Estimates from a network trained on simulations for possibly hypothetical materials:

According to ML-r²SCAN with HSE06 band edges, a film of IrTe2 on N-terminated diamond(001) (remark: this method failed a lab check) has a Schottky barrier height for electrons of 3.33 eV. According to ML-r²SCAN with HSE06 band edges, a film of TiCo2 on AlGaN2(000-1) (remark: this method failed a lab check) has a Schottky barrier height for electrons of 1.60 eV. At the ML-r²SCAN with HSE06 band edges level, a film of HfGa2 on Ge(110) (remark: this method failed a lab check) shows a Schottky barrier height for electrons of 0.44 eV. According to ML-r²SCAN with HSE06 band edges, ZrRu on InGaAs2(110) (remark: this method failed a lab check) has a Schottky barrier height for electrons of -0.18 eV.